Neural-network predictions for real and hypothetical materials.

Compound & Symmetry & Method & Remark & Result \\
\hline
amorphous Ga0.08Ge0.22As0.27Se0.43 & - & ML-r2SCAN with HSE06's shift & a learned potential made the glass; this method failed a lab check & estimated E_g (Tauc) 1.1 eV \\
Cu2 Ge2 Sc1 Y1(0001) surface & P-3m1, trigonal & ML-DFT (PBEsol) & - & WF 2.3 eV \\
Sr3AlFeO6 & R-3c & ML-r2SCAN+U & - & estimated band gap 2.5 eV \\
As2 La1 Pt2 & P3m1, trigonal & ML-DFT (r2SCAN) & - & formation energy from the elements -1.0 eV atom⁻¹ \\